# Learned estimates of DFT results for possibly hypothetical materials (not calculations)

[ML-r²SCAN with HSE06 band edges] BaPb(BO3)2 in R-3, rhombohedral, V_Ba center, under the most favorable growth conditions for the defect (remark: further charges may be stable): defect formation energy with EF halfway between the VBM and CBM = 3.28 eV
[an ML model of a learned potential] glassy Te0.54S0.37Ga0.09: dens. = 4.74 g cm⁻³
[ML-r²SCAN with HSE06's shift] glassy Ge0.51Ga0.25Se0.24 (remark: a learned potential made the glass; this method failed a lab check): predicted optical band gap (Tauc) = 0.76 eV
[ML-r²SCAN+U] Na3Mg2MoO6 in C2/m, monoclinic: mh* = 14.6 mₑ
[ML-r2SCAN] CaRu gate on HfO2 (remark: a learned potential made the glass): unrelaxed work of adhesion = 2.59 J m-2
[ML-r2SCAN] NiSO4·H2O in C2/c, monoclinic: predicted band gap = 2.99 eV
[ML-r²SCAN+rVV10] Hf3V4N2O21 in P21: predicted band gap = 2.88 eV
[ML-r2SCAN] Zr4BN3(31-2) surface in C2/m, monoclinic: WF = 2.77 eV